Machine-learning estimates, not calculations

We ran estimated HSE06 on the nearest-neighbour pair of substitutional Se on the O site and Ti occupying one Hf site in monoclinic HfO2 (space group P21/c) (remark: shallow levels aren't counted) and found that its position of the +6/+4 level above the VBM is 0.7 eV.